* Ca5Ag3 on Si(001), with segregated Li: ML-r²SCAN interface energy -0.2 J/m²
* Mn₃CAs [Cmcm, #63]: ML-r²SCAN mean linear thermal expansion at 300 K 14 ppm/K
* AgScV2O7 [P-1], (100) surface, from the bulk band edges: ML-HSE ionization potential 7.7 eV
* Ba₃Ca₂VCo₂F₁₆ [P2₁2₁2₁, #19]: ML-PBEsol+U (remark: without LO-TO splitting) top optical phonon 521 cm⁻¹
* cubic YSb (100)/cubic SiGe (110) Schottky contact: ML-r²SCAN+rVV10 with HSE06 band edges (remark: this method failed a lab check) electron barrier 0.7 eV
* OLaSb2 [R-3m], (10-14) surface: ML-r²SCAN surface energy 0.4 J/m²
* LiMgSe2Al3 [I4mm]: ML-r²SCAN shear modulus 28 GPa
* DySe₂ [P4/nmm, #129]: ML-r²SCAN+rVV10 bulk modulus 87 GPa